Surrogate-model predictions

Formula, Functional, Remark, Result
Fd-3m YPt2(111) on Im-3m Nb(100), ML-predicted r2SCAN+rVV10, -, work of interfacial separation 4.1 J m-2
Pt2Si(100) with a LaCuO3(01-12) overlayer, ML-predicted r2SCAN+rVV10, -, work of interfacial separation 2.99 J m-2
CdP2(110) with a MgCN2(01-12) overlayer, ML-predicted r2SCAN+rVV10, -, work of interfacial separation 0.45 J m-2
Hf5Al3N(10-10) with a MoP(0001) overlayer, ML-predicted r2SCAN+rVV10, -, work of interfacial separation 4.48 J m-2
Pnma Ca2Ge(011) on I41/amd TiO2(101), ML-predicted r2SCAN+rVV10, -, work of interfacial separation 1.67 J m-2
Fe2B(001) with a WB(001) overlayer, ML-predicted r2SCAN+rVV10, -, work of interfacial separation 6.29 J m-2
Os(0001) with a MnPt(001) overlayer, ML-predicted r2SCAN+rVV10, -, work of interfacial separation 4.95 J m-2
Bi(01-12) with a LaRh2(111) overlayer, ML-predicted r2SCAN+rVV10, -, work of interfacial separation 2.2 J m-2
BeF2(01-11) with a SrS(100) overlayer, ML-predicted r2SCAN+rVV10, -, work of interfacial separation 0.86 J m-2
P6/mmm TaB2(10-12) on C2/m Ga4GeO8(001), ML-predicted r2SCAN+rVV10, this method failed a lab check: work of separation, work of interfacial separation 2.71 J m-2
I41md NbAs(103) on R-3c LaAlO3(10-14), ML-predicted r2SCAN+rVV10, this method failed a lab check: work of separation, work of interfacial separation 0.92 J m-2
GdScO3(110) with a SiS2(100) overlayer, ML-predicted r2SCAN+rVV10, -, work of interfacial separation 0.38 J m-2
CdO(100) with a TiTc(100) overlayer, ML-predicted r2SCAN+rVV10, this method failed a lab check: work of separation, work of interfacial separation 3.22 J m-2
Hf5Si3(0001) with a ScTe(10-10) overlayer, ML-predicted r2SCAN+rVV10, -, work of interfacial separation 1.55 J m-2
AlGaAs2(100) [zincblende (110)] with a TaS2(0001) overlayer, ML-predicted r2SCAN+rVV10, this method failed a lab check: work of separation, work of interfacial separation 0.44 J m-2
Be(0001) bonded to AlPO4(10−12), ML-predicted r2SCAN+rVV10, this method failed a lab check: a work of adhesion's change between two substrates, work of separation (WoS) 0.53 J m-2
NaYS2(0001) with an Y2BiO2(101) overlayer, ML-predicted r2SCAN+rVV10, this method failed a lab check: work of separation, work of interfacial separation 1.26 J m-2
Fm-3m Au(100) on F-43m BeTe(100), ML-predicted r2SCAN+rVV10, this method failed a lab check: work of separation, work of interfacial separation 1.37 J m-2
Nb4AlC3(0001) with a monoclinic MoO2(10-1) overlayer, ML-predicted r2SCAN+rVV10, -, work of interfacial separation 3.64 J m-2
RbAgO(110) with a Si(110) overlayer, ML-predicted r2SCAN+rVV10, -, work of interfacial separation 0.81 J m-2
Tb2O2Te(102) with an OsAs2(010) overlayer, ML-predicted r2SCAN+rVV10, -, work of interfacial separation 0.71 J m-2
Pnnm PtO2(010) on Fm-3m SrS(100), ML-predicted r2SCAN+rVV10, -, work of interfacial separation 1 J m-2
Ta3N5(001) with an YSe(100) overlayer, ML-predicted r2SCAN+rVV10, this method failed a lab check: work of separation, work of interfacial separation 1.55 J m-2
BaMoO3(100) with a Fe(110) overlayer, ML-predicted r2SCAN+rVV10, -, work of interfacial separation 2.83 J m-2
RbAlF4(100) with a HoHg(100) overlayer, ML-predicted r2SCAN+rVV10, this method failed a lab check: work of separation, work of interfacial separation 0.99 J m-2
I4/mcm V5Si3(100) on P4/nmm BaHBr(001), ML-predicted r2SCAN+rVV10, this method failed a lab check: work of separation, work of interfacial separation 0.97 J m-2
Ca4Bi2O(001) with a monoclinic Ga2O3(100) overlayer, ML-predicted r2SCAN+rVV10, -, work of interfacial separation 0.68 J m-2
PtCoO2(0001) with a DyH2(111) overlayer, ML-predicted r2SCAN+rVV10, -, work of interfacial separation 4.95 J m-2
SnO(001) with a Bi2SiO5(100) overlayer, ML-predicted r2SCAN+rVV10, -, work of interfacial separation 0.51 J m-2
ScVO4(100) with a K2PtCl6(111) overlayer, ML-predicted r2SCAN+rVV10, -, work of interfacial separation 0.46 J m-2
Fm-3m VH2(110) on P6/mmm YGa2(0001), ML-predicted r2SCAN+rVV10, -, work of interfacial separation 2.35 J m-2
K(110) bonded to ZnGa2O4(001), ML-predicted r2SCAN+rVV10, this method failed a lab check: a work of adhesion's change between two substrates, work of separation (WoS) 1.09 J m-2